ML estimates for materials that may not exist (not first-principles results):

Within ML-r2SCAN+SOC, C10F12S3 (space group C2/m) is found to have a valence-band spin-splitting coefficient α of 0.000 eV Å.
K2NiRhF6 (space group P1) was studied in ML-r2SCAN+U, where its m_h* (∥ c) equals 8 m0.
CuGa2 on top of 6H-SiC (000-1) was studied in ML-r2SCAN with HSE06 band edges (remark: this method failed a lab check), where its E_F − E_v at the interface equals 0.8 eV.
Within ML-DFT (r2SCAN), TiBiSbAu (space group P4mm) is found to have a SOC-corrected formation energy of -0.2 eV per atom.